These calculated values have been blurred a little, so none is exact

## monoclinic HfO2 (P21/c), Si on Hf's site next to interstitial N
approximate HSE06 results
remark: the host may rearrange around Si_Hf–N_i(-3)
transition level above valence band (-1/-3): 3.42 eV